Surrogate-model predictions

Crystal, Space group, System, Theory, Result
polar orthorhombic HfO2, "Pca21, #29", nitrogen dopant on an oxygen site neighboring a scandium dopant on a hafnium site, estimated DFT-HSE06, pairing energy for Fermi level in the middle of the gap (> 0 is attractive) -0.37 eV
diamond cubic Si, "Fd-3m, #227", silver at a substitutional site neighboring germanium at a substitutional site, ML-DFT-HSE06, pairing energy for Ag_Si^{×} + Ge_Si^{×} ⇌ (Ag_Si-Ge_Si)^{×} (> 0 is attractive) 0.11 eV
beta-Si3N4, -, missing silicon atom neighboring interstitial lithium, ML-predicted DFT-HSE06, pairing energy for v_Si′′′ + Li_i^{•} ⇌ (v_Si-Li_i)′′ (> 0 is attractive) 4.13 eV
4H-SiC, "P63mc, #186", boron dopant on a carbon site neighboring interstitial lithium, surrogate DFT-HSE06, pairing energy for Fermi level in the middle of the gap (> 0 is attractive) 1.03 eV
theta-Al2O3, "C2/m, #12", copper dopant on an aluminum site neighboring a silicon dopant on an aluminum site, ML-estimated DFT-HSE06, pairing energy for neutral pair from neutral constituents (> 0 is attractive) 5.39 eV
hexagonal GaN, -, sulfur dopant on a nitrogen site neighboring a zirconium dopant on a gallium site, estimated DFT-HSE06, pairing energy for Fermi level in the middle of the gap (> 0 is attractive) -0.73 eV
alpha-quartz SiO2, -, hafnium dopant on a silicon site neighboring an yttrium dopant on a silicon site, ML-estimated DFT-HSE06, pairing energy for Hf_Si^{×} + Y_Si^{•} ⇌ (Hf_Si-Y_Si)^{•} (> 0 is attractive) 0.75 eV
zinc blende GaAs, "F-43m, #216", indium dopant on a gallium site neighboring a silicon dopant on a gallium site, estimated DFT-HSE06, pairing energy for Fermi level at the conduction band minimum (> 0 is attractive) 0.02 eV
bixbyite In2O3, "Ia-3, #206", interstitial fluorine neighboring interstitial iron, surrogate DFT-HSE06, pairing energy for F_i′ + Fe_i^{•} ⇌ (F_i-Fe_i)^{×} (> 0 is attractive) 0.64 eV
HfZrO4, "Pc, #7", "lithium dopant on a zirconium site neighboring a strontium dopant on a hafnium site, ordered arrangement of the alloy atoms", surrogate DFT-HSE06, pairing energy for Li_Zr′′′ + Sr_Hf′′ ⇌ (Li_Zr-Sr_Hf)′′′′′ (> 0 is attractive) -0.64 eV